Estimated by a model fitted to DFT

| compound | theory | remark | result |
|---|---|---|---|
| hexagonal Dy(0001) with an orthorhombic W2C(101) overlayer | ML-r2SCAN+rVV10 | - | separation work 4.13 J m⁻² |
| cubic TbN(100) with a hexagonal Co(10-10) overlayer | ML-r2SCAN+rVV10 | this method failed a lab check: work of separation | separation work 2.12 J m⁻² |
| cubic Cu3TaSe4(110) with an orthorhombic BaSiN2(010) overlayer | ML-r2SCAN+rVV10 | - | separation work 0.97 J m⁻² |
| cubic TiRu(100) with a tetragonal Mo5Ge3(100) overlayer | ML-r2SCAN+rVV10 | - | separation work 3.47 J m⁻² |
| tetragonal TiGa3(112) with a cubic NdHg(110) overlayer | ML-r2SCAN+rVV10 | - | separation work 2.08 J m⁻² |
| interface between CoAl(110) and MgAl2O4(001) | ML-r2SCAN+rVV10 | this method failed a lab check: a work of adhesion's change between two substrates | ideal work of separation (W_sep) 0.74 J m⁻² |
| cubic TiW(110) [bcc (110)] with an orthorhombic Pd3B(001) overlayer | ML-r2SCAN+rVV10 | - | separation work 4.38 J m⁻² |
| interface between CuPd(110) and TaSi2(0001) | ML-r2SCAN+rVV10 | this method has passed no lab check, and failed one on pairs that react | ideal work of separation (W_sep) 4.04 J m⁻² |
| cubic PbS(110) with an orthorhombic Pt3Ge2(100) overlayer | ML-r2SCAN+rVV10 | this method failed a lab check: work of separation | separation work 1.6 J m⁻² |
| rhombohedral GaF3(01-12) with a tetragonal Ta5Ge3(110) overlayer | ML-r2SCAN+rVV10 | this method failed a lab check: work of separation | separation work 1.72 J m⁻² |
| hexagonal Re(10-10) with an orthorhombic W2C(010) overlayer | ML-r2SCAN+rVV10 | - | separation work 5.5 J m⁻² |
| orthorhombic BaCO3(100) with a cubic PrMg2(111) overlayer | ML-r2SCAN+rVV10 | this method failed a lab check: work of separation | separation work 0.85 J m⁻² |
| orthorhombic NiSi(001) with a tetragonal TiGa3(112) overlayer | ML-r2SCAN+rVV10 | - | separation work 2.74 J m⁻² |
| Fm-3m Be2C(111) on R-3 CaSnO3(01-12) | ML-r2SCAN+rVV10 | - | separation work 1.62 J m⁻² |
| cubic Ni(100) with a tetragonal La2BiO2(101) overlayer | ML-r2SCAN+rVV10 | - | separation work 2.2 J m⁻² |
| orthorhombic WTe2(001) with a cubic Ni(110) overlayer | ML-r2SCAN+rVV10 | - | separation work 1.71 J m⁻² |
| rhombohedral Bi2Te3(0001) with a cubic HoTl(110) overlayer | ML-r2SCAN+rVV10 | this method failed a lab check: work of separation | separation work 1.12 J m⁻² |
| P-6m2 TaN(11-20) on Pnma YAlO3(110) | ML-r2SCAN+rVV10 | this method failed a lab check: work of separation | separation work 2.1 J m⁻² |
| trigonal CaSb2O6(10-11) with a cubic Na(110) overlayer | ML-r2SCAN+rVV10 | this method failed a lab check: work of separation | separation work 2.09 J m⁻² |
| orthorhombic ZrSi(111) with a hexagonal Hf(0001) overlayer | ML-r2SCAN+rVV10 | - | separation work 3.29 J m⁻² |
| cubic Al(111) with a tetragonal NbIr(110) overlayer | ML-r2SCAN+rVV10 | - | separation work 4.16 J m⁻² |
| interface between Nb(110) and V-terminated V3Si(001) | ML-r2SCAN+rVV10 | this method has passed no lab check, and failed one on pairs that react | ideal work of separation (W_sep) 4.23 J m⁻² |
| rhombohedral CuInO2(01-12) with a cubic BeS(111)B overlayer | ML-r2SCAN+rVV10 | - | separation work 1.36 J m⁻² |
| P63/mmc PtSb(10-10) on Fm-3m VN(100) | ML-r2SCAN+rVV10 | - | separation work 0.94 J m⁻² |